Values estimated by a neural network for known or invented materials.

Compound; Space group; System; Method; Remark; Result
cubic Mn3Co20B6; Fm-3m; cobalt–manganese anti-site defect pair, charge: 0; ML-r2SCAN; -; formation energy of a close antisite pair -0.07 eV
orthorhombic Se2InS; Cmcm; -; ML-r2SCAN; -; unscreened plasma frequency 6.11 eV
monoclinic TiInO5; C2/c; -; ML-r2SCAN+rVV10; -; ΔHf -1.88 eV atom⁻¹
Cu2GeTe3(101) contact on Li3NbO4(100); -; -; ML-r2SCAN+rVV10 with HSE06 band edges; this method failed a lab check; n-type barrier height 1.79 eV
Li2TlAlS4; I-4; -; ML-r2SCAN+rVV10; -; effective mass of electrons 0.48 m₀
ZrAs on an AlGaN2(10-10) substrate; -; -; ML-r2SCAN; -; interfacial energy σ 0.71 J/m2
Ti4Hf14IrTaO40; P-1; -; ML-r2SCANh; -; ΔHf -3.54 eV atom⁻¹
interface of InAs with Zn0.625Mg0.375Se (substrate: InAs(001)); -; -; ML-HSE06 + SOC; this method failed a lab check; conduction band discontinuity ΔEc (positive if higher in the second layer) 0.93 eV
trigonal Hf15Zn16SAl16; P-3m1; -; ML-r2SCAN; -; B0 119 GPa
monoclinic LaGdSiO5; P21/c; -; ML-r2SCAN; -; effective mass of electrons 17.7 m₀
YAg on a Si(111) substrate, with interfacial As; -; -; ML-r2SCAN with HSE06 band edges; this method failed a lab check; n-type barrier height 0.25 eV
Pd5AgAu4; Cm; (023) surface; ML-r2SCAN; -; electron work function 5.23 eV
hexagonal BaTl2; P63/mmc; -; ML-PBEsol; -; intrinsic resistivity at 300 K 41.0 μΩ·cm
Li2AgMg3O6; C2/m; -; ML-r2SCAN+U; -; B0 121 GPa
orthorhombic Gd3Cu4Pt2O9; Iba2; -; ML-r2SCAN; -; estimated bandgap energy 0.00 eV
monoclinic La2SiO5; P21/c; La-site Sr (Sr_La), growth conditions giving the lowest defect formation energy; ML-r2SCAN with HSE06 band edges; further charges may be stable; ΔHf (EF = E_VBM + Eg/2) -0.45 eV
monoclinic ZrSn(PO4)2; C2/m; -; ML-HSE06; -; estimated bandgap energy 4.87 eV
Be12Sb4O21; P1; -; ML-r2SCAN; -; static dielectric constant 10.5
monoclinic ThZr4Si2TcSe16; C2/m; -; ML-HSE06; -; estimated bandgap energy 1.16 eV
trigonal SrCa2S3; P-3m1; -; ML-r2SCAN; -; estimated bandgap energy 2.77 eV
a-Al0.8P0.2O1.7/4H-SiC heterojunction; -; -; ML-r2SCAN with hybrid band edges; "a learned potential made the glass; this method failed a lab check"; ΔEc (insulator relative to the semiconductor) 1.73 eV
orthorhombic Be6B2S; Immm; -; ML-HSE06; -; estimated bandgap energy 0.05 eV
Zr2Si on a BP(110) substrate; -; -; ML-r2SCAN with HSE06 band edges; this method failed a lab check; n-type barrier height 1.24 eV
Fe(110)/YOF(0001) interface; -; -; ML-r2SCAN+rVV10 with HSE06 band edges; -; n-type barrier height 2.73 eV